Estimated by a model fitted to DFT

Within ML-r2SCAN+rVV10, the PtAs₂ (110) (Pa3̄)/KHoS₂ (101̄4) (R3̄m) interface is found to have an interfacial work of separation of 0.7 J m⁻². Within ML-r2SCAN+rVV10, the Ti₃AlN (100) (Pm3̄m)/LaS (100) (Fm3̄m) interface is found to have an interfacial work of separation of 1.9 J m⁻². the Ti₆Ge₅ (010) (Ibam)/NbIr (100) (P4/mmm) interface was studied in ML-r2SCAN+rVV10, where its interfacial work of separation equals 4.2 J m⁻². Within ML-r2SCAN+rVV10, the PtIn₂ (111) (Fm3̄m)/SrMg₂As₂ (0001) (P3̄m1) interface (remark: this method failed a lab check: work of separation) is found to have an interfacial work of separation of 1.6 J m⁻². Within ML-r2SCAN+rVV10, the PrOCl (001) (P4/nmm)/LaSF (001) (P4/nmm) interface is found to have an interfacial work of separation of 0.9 J m⁻². a Ca (111)/Sr-ended orthorhombic perovskite-type SrHfO₃ (010) stack was studied in ML-r2SCAN+rVV10 (remark: this method failed a lab check: a work of adhesion's change between two substrates), where its interfacial work of separation equals 1 J m⁻². the Os (0001) (P6₃/mmc)/Nb₃Te₄ (101̄0) (P6₃/m) interface was studied in ML-r2SCAN+rVV10, where its interfacial work of separation equals 2.3 J m⁻². Within ML-r2SCAN+rVV10, the Zr₂Si (101) (I4/mcm)/Mo (100) (Im3̄m) interface is found to have an interfacial work of separation of 4.7 J m⁻². Within ML-r2SCAN+rVV10, the CoSn₂ (100) (I4/mcm)/Ge (110) (Fd3̄m) interface (remark: this method failed a lab check: work of separation) is found to have an interfacial work of separation of 1.4 J m⁻². the Cu₂O (110) (Pn3̄m)/FeSi (110) (P2₁3) interface was studied in ML-r2SCAN+rVV10, where its interfacial work of separation equals 2.7 J m⁻². Within ML-r2SCAN+rVV10, the RhSi (100) (P2₁3)/Nb₃Te (100) (Pm3̄n) interface is found to have an interfacial work of separation of 3.4 J m⁻². the Nb₃S₄ (101̄0) (P6₃/m)/KI (100) (Fm3̄m) interface was studied in ML-r2SCAN+rVV10 (remark: this method failed a lab check: work of separation), where its interfacial work of separation equals 0.6 J m⁻². Within ML-r2SCAN+rVV10, the Tb (101̄1) (P6₃/mmc)/TiSi (210) (Pnma) interface is found to have an interfacial work of separation of 2.6 J m⁻². the MoB₂ (011̄2) (R3̄m)/MgCl₂ (0001) (P3̄m1) interface was studied in ML-r2SCAN+rVV10 (remark: this method failed a lab check: work of separation), where its interfacial work of separation equals 0.5 J m⁻². Within ML-r2SCAN+rVV10, the Zr₅Al₃C (101̄1) (P6₃/mcm)/RbLuSe₂ (101̄4) (R3̄m) interface (remark: this method failed a lab check: work of separation) is found to have an interfacial work of separation of 1.2 J m⁻². the Zr₃Ge (100) (P4₂/n)/Ge (100) (Fd3̄m) interface was studied in ML-r2SCAN+rVV10 (remark: this method failed a lab check: work of separation), where its interfacial work of separation equals 3.1 J m⁻². Within ML-r2SCAN+rVV10, the Mo₂B (001) (I4/mcm)/Co₂Si (100) (Pnma) interface is found to have an interfacial work of separation of 5.4 J m⁻². Within ML-r2SCAN+rVV10, the CoSi₂ (111) (Fm3̄m)/CuInO₂ (011̄2) (R3̄m) interface (remark: this method failed a lab check: work of separation) is found to have an interfacial work of separation of 1.6 J m⁻². the Nb₂₁S₈ (100) (I4/m)/Nb₃S₄ (101̄0) (P6₃/m) interface was studied in ML-r2SCAN+rVV10, where its interfacial work of separation equals 1.9 J m⁻². the Ni₃S₂ (101̄1) (R32)/MgO (100) (Fm3̄m) interface was studied in ML-r2SCAN+rVV10 (remark: this method failed a lab check: work of separation), where its interfacial work of separation equals 0.8 J m⁻². the Rb₂TeCl₆ (110) (Fm3̄m)/Tl₂PtCl₆ (110) (Fm3̄m) interface was studied in ML-r2SCAN+rVV10, where its interfacial work of separation equals 0.4 J m⁻². the Ta₃B₂ (100) (P4/mbm)/Bi₂O₂Se (103) (I4/mmm) interface was studied in ML-r2SCAN+rVV10 (remark: this method failed a lab check: work of separation), where its interfacial work of separation equals 2.5 J m⁻². the KMgF₃ (100) (Pm3̄m)/TmNiSb (100) (F4̄3m) interface was studied in ML-r2SCAN+rVV10, where its interfacial work of separation equals 0.7 J m⁻². P63/mmc Be(10-11) on Fd-3m YIr2(111) was studied in ML-r2SCAN+rVV10, where its interfacial work of separation equals 3.6 J m⁻².